Crystal; Space group; Method; Product of resistivity and electron mean free path along the most favourable axis [×10⁻¹⁶ Ω m²]
Sn3AuGa4La2; P-4m2; ML-r2SCAN meta-GGA; 16.6